Surrogate-model predictions for known or invented materials.

Crystal, Symmetry, Theory, Result
triclinic BaFe2F7, #2, ML-r2SCAN+U, rigidity modulus 28.0 GPa
orthorhombic CrAu7Bi, #59, ML-DFT (r2SCAN), plasma frequency 4.25 eV